These calculated values have been blurred a little, so none is exact.

With the approximate DFT-r2SCAN functional, the energy difference ΔE (substitutional site in the 2nd Ge atomic plane minus main interfacial site) for a substitutional Sn impurity (Ge or Si site) at the Ge-on-Si(111) interface (incorporated dose: 1.95x10^14 at/cm2) works out to 0.1 eV.
Approximate DFT-r2SCAN site energy for Ga-site substitution in the third atomic plane of GaN (referenced to the main interfacial site) for In_Al or In_Ga at the AlN/GaN(0001) interface (incorporated dose: 2.85x10^14 at/cm2): about 0.1 eV.
Property: ΔE (interstitial in In₀.₅Ga₀.₅As interior minus main interface site); system: the In₀.₅Ga₀.₅As/InP(001) heterojunction with an interfacial H interstitial (incorporated dose: 1.43x10^14 at/cm2); approximate DFT-r2SCAN value: 0.0 eV.
This section concerns Sn substituting for Ge at the interface between GaAs and the Ge(001) substrate (incorporated dose: 1.55x10^14 at/cm2), whose relative energy E_rel on a lattice site in the 1st atomic plane of Ge (main interface site taken as zero) in approximate DFT-HSE06 is 0.02 eV.
The relative energy (Ga site in bulk-like GaAs vs. main interface site) that approximate DFT-HSE06 assigns to Cd_Al or Cd_Ga at the Al₀.₅Ga₀.₅As/GaAs(001) interface (incorporated dose: 1.56x10^14 at/cm2) is about -0.1 eV.
Our approximate DFT-HSE06 estimate of the energy change on moving the impurity from the main interface site to a substitutional site in the silicon interior for Sn in place of Ge or Si at the interface of Ge on Si(110) (1.59×10¹⁴ per cm²) is -0.01 eV.
Note on In in place of Ge or Si at the interface of Si0.5Ge0.5 on Ge(001) (1.55×10¹⁴ per cm²) (remark: the alloy is an ordered stand-in): relative energy (Si site in bulk-like Si₀.₅Ge₀.₅ vs. main interface site) with approximate DFT-r2SCAN is about 0.23 eV.
The value we adopt for the approximate DFT-HSE06 relative energy E_rel on a lattice site in the 1st atomic plane of Si (main interface site taken as zero) of Pb in place of Ge or Si at the interface of Si0.5Ge0.5 on Si(001) (1.69×10¹⁴ per cm²) (remark: the alloy is an ordered stand-in) is 0.03 eV.
The approximate DFT-r2SCAN result for the relative energy E_rel on a lattice site in the 1st atomic plane of Ge (main interface site taken as zero) of B substituting for Ge at the interface between GaAs and the Ge(001) substrate (incorporated dose: 1.55x10^14 at/cm2) is 0.05 eV.
The predicted relative energy (Ga site in bulk-like In₀.₂₅Ga₀.₇₅N vs. main interface site) for Mg_Ga or Mg_In at the In₀.₂₅Ga₀.₇₅N/GaN(0001) interface (incorporated dose: 2.85x10^14 at/cm2), using approximate DFT-r2SCAN, is about -0.03 eV.
Based on approximate DFT-r2SCAN, the energy to move the impurity from the main interface site to the As site in the fourth atomic layer of GaAs for O incorporated on the As sublattice at the Al₀.₂₅Ga₀.₇₅As-on-GaAs(001) interface (incorporated dose: 1.56x10^14 at/cm2) is estimated at 0.6 eV.
In this work, the ΔE (interstitial in GaAs interior minus main interface site) for interstitial O at the GaAs/Ge(110) interface (incorporated dose: 1.46x10^14 at/cm2) at the approximate DFT-HSE06 level is about 0.74 eV.
With exchange and correlation described by approximate DFT-r2SCAN, the relative energy E_rel on a lattice site in the 1st atomic plane of Si (main interface site taken as zero) for N in place of Si at the interface of GaP on Si(001) (1.69×10¹⁴ per cm²) (remark: another sort of site lies lower) is about 1.21 eV.
